Machine-learning estimates for possibly hypothetical materials (not first-principles results).

Calculations on tetragonal V3Mg4O7 in No. 139 with ML-r2SCAN+U+rVV10 and HSE06 yield a static dielectric constant κ of 10. With ML-HSE06, we obtain for Bi2MoO6 in Aea2 a static dielectric constant κ of 43. Calculations on trigonal Ga2Ba4Ge2H2O11 in No. 164 with ML-r2SCAN yield a static dielectric constant κ of 14. Calculations on tetragonal V4AlGaO8 in No. 119 with ML-r2SCAN+U, with HSE06's ε∞ yield a static dielectric constant κ of 11. With ML-r2SCAN+rVV10, we obtain for Ba3Sr3Al2P6 in R3c a static dielectric constant κ of 17. With ML-r2SCAN+U and HSE06, we obtain for monoclinic MoSr3LiO6 in No. 12 a static dielectric constant κ of 23. Calculations on monoclinic Sc2GeSe4 in No. 10 with ML-HSE06 yield a static dielectric constant κ of 54. Calculations on SrZr2O5 in C2/m with ML-r2SCAN yield a static dielectric constant κ of 30. With ML-r2SCAN+U and HSE06, we obtain for tetragonal FeLa2NaO6 in No. 81 a static dielectric constant κ of 21. Calculations on monoclinic MnGd4Ge4O15 in No. 12 with ML-r2SCAN yield a static dielectric constant κ of 13. Calculations on Ca2Al2SiO6(OH)2 in I-42m with ML-r2SCAN yield a static dielectric constant κ of 7. Calculations on EuSc2Al3B2O12 in P-1 with ML-r2SCAN yield a static dielectric constant κ of 15. With ML-HSEsol, we obtain for cubic Tm2GeTe4 in No. 227 a static dielectric constant κ of 20. With ML-r2SCAN+rVV10 and PBEsol+U, we obtain for MnBi6Se5S5 in Pm a static dielectric constant κ of 73. With ML-r2SCAN, we obtain for trigonal PdCaTeO6 in No. 149 a static dielectric constant κ of 10. With ML-r2SCAN and HSE06, we obtain for Na3LiMn6O14 in P-1 a static dielectric constant κ of 12.